# Properties predicted by machine learning for possibly hypothetical materials

| compound | space group | method | spin-splitting parameter α of the valence band [eV Å] |
|---|---|---|---|
| monoclinic F4Na2Pd | P2_1/c, #14 | ML-r2SCAN + SOC | 0.0000 |
| monoclinic O6SnTa2 | C2, #5 | ML-r2SCAN + SOC | 0.0790 |
| monoclinic Ca2PaS6Tl3 | C2/m, #12 | ML-r2SCAN + SOC | 0.0000 |
| orthorhombic GePdS3 | Cmc2_1, #36 | ML-r2SCAN + SOC | 0.0918 |
| BiSSe | C2/m | ML-r2SCAN + SOC | 0.0000 |
| tetragonal InS4SbTe | I4/m, #87 | ML-r2SCAN + SOC | 0.0000 |
| orthorhombic BiLi5Te4 | Immm, #71 | ML-r2SCAN + SOC | 0.0000 |
| monoclinic C26H26F2O2Ti | C2, #5 | ML-r2SCAN + SOC | 0.0658 |
| monoclinic B3Ca4HoO10 | Cm, #8 | ML-r2SCAN + SOC | 0.0794 |
| cubic Cs2F6InNa | Fm-3m, #225 | ML-r2SCAN + SOC | 0.0000 |
| orthorhombic Ca2LiPS | Aem2, #39 | ML-r2SCAN + SOC | 0.0824 |
| monoclinic Cr2GaKO8 | C2/m, #12 | ML-r2SCAN + SOC | 0.0000 |
| KThSe2F | P21/m | ML-r2SCAN + SOC | 0.0000 |
| CsZnF3 | Pnma | ML-r2SCAN + SOC | 0.0000 |
| orthorhombic C7H6AgNO2 | Pna2_1, #33 | ML-r2SCAN + SOC | 0.0598 |
| Cs3Ba2Cl2F5 | I4/mmm | ML-r2SCAN + SOC | 0.0000 |
| tetragonal CaCl4Fr2 | I4/mmm, #139 | ML-r2SCAN + SOC | 0.0000 |
| orthorhombic KO2PdRb2 | Pnnm, #58 | ML-r2SCAN + SOC | 0.0000 |
| rhombohedral Cl8Li2Mg3 | R-3m, #166 | ML-r2SCAN + SOC | 0.0000 |
| monoclinic H7Mn3O3P3Se | P2/m, #10 | ML-r2SCAN + SOC | 0.0000 |
| hexagonal HLaPo | P-6m2, #187 | ML-r2SCAN + SOC | 0.0852 |
| triclinic BaLi2Mn2Sb6Zn5 | P-1, #2 | ML-r2SCAN + SOC | 0.0000 |
| orthorhombic antimony pentafluoride (SbF5) | Pna2_1, #33 | ML-r2SCAN + SOC | 0.0621 |
| orthorhombic silver gallium selenide (AgGaSe2) | Pmn2_1, #31 | ML-r2SCAN + SOC | 0.2524 |
| tetragonal CeClN | P4/nmm, #129 | ML-r2SCAN + SOC | 0.0000 |
| monoclinic AlBaSe4Y | P2_1, #4 | ML-r2SCAN + SOC | 0.1264 |
| tetragonal Pd2Sb2SrZr | I-42d, #122 | ML-r2SCAN + SOC | 0.1359 |
| monoclinic KSe5Sn2Tl | P2_1/c, #14 | ML-r2SCAN + SOC | 0.0000 |
| monoclinic C16H14 | C2/c, #15 | ML-r2SCAN + SOC | 0.0000 |
| triclinic C4H10CaN2O5 | P-1, #2 | ML-r2SCAN + SOC | 0.0000 |
| triclinic C10H8F3TeO | P-1, #2 | ML-r2SCAN + SOC | 0.0000 |
| rhombohedral BaGaH8K2Li | R-3m, #166 | ML-r2SCAN + SOC | 0.0000 |